Estimates for ideal, clean interfaces

With surrogate r2SCAN+rVV10, we obtain for the orthorhombic IrGe(001)/orthorhombic MoO3(100) interface (remark: this method failed a lab check: work of separation) an interface separation energy of 0.84 J m-2.

With surrogate r2SCAN+rVV10, we obtain for the cubic Cu(100)/orthorhombic BaTiO3(100) interface (remark: this method failed a lab check: work of separation) an interface separation energy of 1.45 J m-2.

With surrogate r2SCAN+rVV10, we obtain for the orthorhombic CoB(210)/cubic LaPb3(100) interface an interface separation energy of 2.32 J m-2.

With surrogate r2SCAN+rVV10, we obtain for I4/mmm Mn2Au(001) on P6222 TaGe2(0001) an interface separation energy of 3.07 J m-2.

Calculations on the cubic Nb(110)/cubic Bi2Ru2O7(111) interface with surrogate r2SCAN+rVV10 yield an interface separation energy of 4.8 J m-2.

With surrogate r2SCAN+rVV10, we obtain for the cubic LiZnP(110)/tetragonal CuBSe2(101) interface an interface separation energy of 1.07 J m-2.

Calculations on Fm-3m Ir2P(100) on I4/mcm Mo2B(101) with surrogate r2SCAN+rVV10 yield an interface separation energy of 5.9 J m-2.

Calculations on the trigonal HfSe2(0001)/cubic Mg2Si(110) interface with surrogate r2SCAN+rVV10 yield an interface separation energy of 0.48 J m-2.

Calculations on the rhombohedral NiCl2(0001)/orthorhombic BaGeO3(001) interface with surrogate r2SCAN+rVV10 yield an interface separation energy of 0.31 J m-2.

Calculations on the Mo-ended CuAl2-structured Mo2B(001)/V(110) interface with surrogate r2SCAN+rVV10 (remark: this method has passed no lab check, and failed one on pairs that react) yield a work of interfacial separation per unit area of 5.65 J m-2.

Calculations on the cubic Co2FeSi(111)/cubic GaAs(110) interface with surrogate r2SCAN+rVV10 (remark: this method failed a lab check: work of separation) yield an interface separation energy of 2.56 J m-2.

With surrogate r2SCAN+rVV10, we obtain for Pm-3m HoTl(110) on R-3m RbSmO2(0001) (remark: this method failed a lab check: work of separation) an interface separation energy of 0.39 J m-2.